ML-DFT-r2SCAN predicts that CaSc5Ga6 [C2/m] has an optical reflectivity R at 450 nm of 56 %.